Estimates for ideal, clean interfaces

ML-predicted r2SCAN+rVV10 gives cubic Mg₂Sn(110) grown on orthorhombic GdScO₃(001) a work of separation of 1.28 J/m^2. ML-predicted r2SCAN+rVV10 predicts that F-43m NiMnSb(100) on Cmc21 Rb2S3(100) (remark: this method failed a lab check: work of separation) has a work of separation of 1.56 J/m^2. ML-predicted r2SCAN+rVV10 predicts that cubic NiAl(110) grown on orthorhombic BaCu₂S₂(101) (remark: this method failed a lab check: work of separation) has a work of separation of 1.34 J/m^2. ML-predicted r2SCAN+rVV10 predicts that monoclinic TaSb₂(201̄) grown on rhombohedral CaCN₂(011̄2) (remark: this method failed a lab check: work of separation) has a work of separation of 0.35 J/m^2.